Estimates for ideal, clean interfaces

compound  theory  remark  work of separation [J/m²]
ThOS (001)/AlP (100)  ML-estimated r2SCAN+rVV10  -  1.06
RbTbSe$_2$ (0001)/InP (111)B  ML-estimated r2SCAN+rVV10  -  0.54
Cu$_2$SnTe$_3$ (101)/TeO$_2$ (110)  ML-estimated r2SCAN+rVV10  this method failed a lab check: work of separation  0.56
CuInS$_2$ (110)/AgAuF$_4$ (110)  ML-estimated r2SCAN+rVV10  -  0.86
I4/mmm Y2BiO2(101) on Fm-3m Ag(100)  ML-estimated r2SCAN+rVV10  -  1.05
CoGa (110)/Y$_2$C$_3$ (100)  ML-estimated r2SCAN+rVV10  -  2.23
Ca (100)/ZrTe (11-20)  ML-estimated r2SCAN+rVV10  -  1.35
HoTl (110)/c-BN (110)  ML-estimated r2SCAN+rVV10  this method failed a lab check: work of separation  1.61
V$_3$B$_2$ (110)/BaZnOS (010)  ML-estimated r2SCAN+rVV10  this method failed a lab check: work of separation  1.8
Cmc21 MoP2(111) on P6/mmm VB2(10-11)  ML-estimated r2SCAN+rVV10  -  2.72
Ir$_3$Ge$_7$ (100)/Au (100)  ML-estimated r2SCAN+rVV10  -  2.17
YCu$_5$ (0001)/AcH$_2$ (110)  ML-estimated r2SCAN+rVV10  -  1.58
SrNb$_4$O$_6$ (001)/CaSe (100)  ML-estimated r2SCAN+rVV10  this method failed a lab check: work of separation  1.48
P21/m TaS3(10-2) on P2/c ZnWO4(010)  ML-estimated r2SCAN+rVV10  this method failed a lab check: work of separation  0.34
Im-3m W(100) on F-43m CdTe(110)  ML-estimated r2SCAN+rVV10  this method failed a lab check: work of separation  2.16
IrGe$_4$ (10-11)/NaF (100)  ML-estimated r2SCAN+rVV10  this method failed a lab check: work of separation  0.34
Fd-3m Ca2Ta2O7(110) on I41/amd TiO2(101)  ML-estimated r2SCAN+rVV10  -  1.19
P63/mmc Ru(0001) on P212121 Ag2GeO3(010)  ML-estimated r2SCAN+rVV10  this method failed a lab check: work of separation  2.17
ScS (100)/CsPbCl$_3$ (100)  ML-estimated r2SCAN+rVV10  this method failed a lab check: work of separation  0.57
FeCo (110)/BaAg$_2$ (011)  ML-estimated r2SCAN+rVV10  -  1.98
InTaO$_4$ (010)/NbBO$_4$ (110)  ML-estimated r2SCAN+rVV10  -  0.45
film of BaNiO3 (10-10) on Ba2MgWO6 (111)  ML-estimated r2SCAN+rVV10  -  1.62
TeO$_3$ (01-12)/Rh$_2$O$_3$ (001)  ML-estimated r2SCAN+rVV10  -  2.38
P6322 Ni3N(0001) on P-6m2 WN(0001)  ML-estimated r2SCAN+rVV10  -  5.84